- Mg2HfAl (space group P4/mmm): ML-r2SCAN C33 121 GPa
- Y3Pt4Ga4 (space group Immm): ML-r2SCAN C33 183 GPa
- tetragonal La$_{5}$Mg$_{4}$In (space group P4/mmm, #123): ML-r2SCAN C33 48 GPa
- monoclinic Ca$_{2}$Mn$_{2}$Ge$_{2}$S (space group C2/m, #12): ML-r2SCAN C33 102 GPa
- orthorhombic Ba$_{2}$AuGaTe$_{5}$ (space group Cmc2$_{1}$, #36): ML-r²SCAN+rVV10 C33 43 GPa
- ScFe3Cu2 (space group P6/mmm): ML-r2SCAN C33 247 GPa
- Pd4AuGaP (space group P4/mmm): ML-r2SCAN C33 243 GPa
- monoclinic C$_{7}$H$_{13}$F$_{3}$O$_{3}$ (space group P2$_{1}$, #4): ML-r²SCAN+rVV10 C33 21 GPa
- tetragonal Ta$_{4}$Rh$_{5}$Sb$_{5}$ (space group I$\bar{4}$, #82): ML-r2SCAN C33 226 GPa
- La3Au4Sn2 (space group C2/m): ML-r2SCAN C33 116 GPa
- rhombohedral YCuAl$_{2}$ (space group R$\bar{3}$m, #166): ML-r2SCAN C33 186 GPa
- hexagonal Zr$_{4}$SnC$_{2}$As (space group P$\bar{6}$m2, #187): ML-r2SCAN C33 277 GPa
- hexagonal Nb$_{3}$GaB$_{8}$ (space group P6/mmm, #191): ML-r2SCAN C33 332 GPa
- rhombohedral Zr$_{2}$CrSiNi$_{4}$Ge$_{4}$ (space group R$\bar{3}$m, #166): ML-r2SCAN C33 249 GPa
- hexagonal Sc$_{3}$Ni$_{2}$IrSn$_{3}$ (space group P$\bar{6}$2m, #189): ML-r2SCAN C33 130 GPa
- monoclinic SrV$_{4}$O$_{8}$ (space group Cm, #8): ML-r²SCAN+U C33 190 GPa
- orthorhombic Ba$_{2}$InFeS$_{5}$ (space group Pnma, #62): ML-r²SCAN+rVV10 C33 69 GPa
- hexagonal La$_{4}$BaSi$_{3}$O$_{13}$ (space group P6$_{3}$, #173): ML-r2SCAN C33 197 GPa
- rhombohedral Ca$_{2}$LaAs$_{2}$ (space group R$\bar{3}$m, #166): ML-r²SCAN+rVV10 C33 63 GPa
- tetragonal Ag$_{4}$TeO$_{5}$ (space group I4/m, #87): ML-r2SCAN C33 183 GPa
- rhombohedral Ti$_{7}$GeBiC$_{4}$ (space group R3m, #160): ML-r2SCAN C33 296 GPa
- Ag2HfCr2Se6 (space group P-3m1): ML-r2SCAN C33 92 GPa
- trigonal Zr$_{2}$Pt$_{4}$ZnAl (space group P$\bar{3}$m1, #164): ML-r2SCAN C33 277 GPa
- orthorhombic Ge$_{2}$Ta$_{2}$O$_{7}$ (space group Cmc2$_{1}$, #36): ML-r²SCAN+rVV10 C33 144 GPa